Properties predicted by machine learning for materials that may not exist (not simulated directly).

With ML-r²SCAN, we obtain for Ba5RhAg in P21/m an ε_2^inter(1.5 eV) of 14.9.

With ML-r²SCAN, we obtain for the Y-Pt compound YPt₂ in Cmcm an ε_2^inter(1.5 eV) of 22.2.

Calculations on the La-Sc-Ag compound LaSc₂Ag in Immm with ML-r²SCAN yield an ε_2^inter(1.5 eV) of 22.9.

With ML-r²SCAN, we obtain for ThHfN₂ (thorium hafnium nitride) in I4₁/amd an ε_2^inter(1.5 eV) of 5.80.

With ML-r²SCAN, we obtain for Sr₂GeTi₂ in P4/mbm an ε_2^inter(1.5 eV) of 17.8.

With ML-r²SCAN+rVV10, we obtain for BaGaTe₂ (barium gallium telluride) in P4/mmm an ε_2^inter(1.5 eV) of 4.13.

With ML-r²SCAN, we obtain for Ti4MoSi in I422 an ε_2^inter(1.5 eV) of 31.8.

With ML-r²SCAN, we obtain for HfTaAs in Pnma an ε_2^inter(1.5 eV) of 25.4.

With ML-r²SCAN, we obtain for the Sr-Zn-Al compound SrZn₂Al₄ in Cmmm an ε_2^inter(1.5 eV) of 37.1.

Calculations on Dy₂Co₇C₃ (dysprosium cobalt carbide) in P6/mmm with ML-r²SCAN yield an ε_2^inter(1.5 eV) of 27.6.

Calculations on LaZrW4 in F-43m with ML-r²SCAN yield an ε_2^inter(1.5 eV) of 35.8.

Calculations on SrCa₃Zn₄Ge₄ (strontium calcium zinc germanide) in I4̄m2 with ML-r²SCAN yield an ε_2^inter(1.5 eV) of 13.6.

With ML-r²SCAN, we obtain for the Np-In compound NpIn₃ in Pm3̄m an ε_2^inter(1.5 eV) of 36.6.

Calculations on LaGaSi3 in I4mm with ML-r²SCAN yield an ε_2^inter(1.5 eV) of 29.4.

Calculations on the Sr-Ni-Pt-Al compound Sr₂NiPt₃Al₄ in P4̄m2 with ML-r²SCAN yield an ε_2^inter(1.5 eV) of 20.0.

Calculations on the La-Pd-Mg-Sn compound LaPdMgSn₂ in P2₁/m with ML-r²SCAN yield an ε_2^inter(1.5 eV) of 20.2.